These notes report only estimates from a machine-learned model of what the named methods would give, not calculations or measurements. Some random noise has been added.

The binding energy E_b for neutral pair from neutral constituents (positive = bound) for interstitial Ag next to interstitial Zn in rutile GeO2 (P42/mnm), according to surrogate hybrid DFT (HSE06), is 0.5 eV.
The interface segregation energy (referenced to the dopant inside the semiconductor, negative if the best interface site attracts it) that surrogate DFT (r2SCAN) assigns to interstitial gold at an interface site in the CaPb3/Si(100) stack (remark: an idealized interface) is -3.5 eV.
For an interface holding 0.86 ML of fluorine between Sb(0001) and tugarinovite-type MoO2(010) (remark: not checked against measurements), the surrogate DFT (r2SCAN) relaxed separation energy per unit area is 0.12 J/m2.
The value we adopt for the surrogate r²SCAN+rVV10 relaxed work of adhesion of Fe(110) on rock salt-type NaCl(110) with fluorine at 3.0 atoms per nm² trapped beneath the film (remark: this method failed a lab check: a work of adhesion's change between two substrates) is about 1.0 J/m2.
Checked the surrogate DFT (r2SCAN) dopant segregation energy (best interface site relative to the semiconductor interior, negative if the interface is preferred) for the Ru/Si(111) heterointerface hosting beryllium occupying one Si site (remark: an idealized interface) and got -2.3 eV.
The surrogate DFT (r2SCAN) prediction for the interface segregation energy (lowest-energy interface site minus semiconductor bulk site) of one hydrogen atom in an interstitial position at the Si(111) face beneath a layer of Pt2Ge (remark: an idealized interface) is -0.7 eV.
